Estimated by a model fitted to DFT

At the ML-predicted r²SCAN+rVV10 level, a film of orthorhombic Fe<sub>3</sub>C(110) on hexagonal Na<sub>3</sub>Sb(0001) (remark: this method failed a lab check: work of separation) shows a W<sub>sep</sub> of 0.97 J/m². According to ML-predicted r²SCAN+rVV10, a film of hcp Lu(10-11) on cubic TiW(100) [bcc (100)] has a W<sub>sep</sub> of 3.2 J/m².